Machine-learning estimates, not calculations

alpha-gallium nitride, pair made of tin at the gallium position and tellurium at the nitrogen position by ML-DFT-HSE06 (remark: shallow levels aren't counted) => ε(2+/+) − E_v 3.16 eV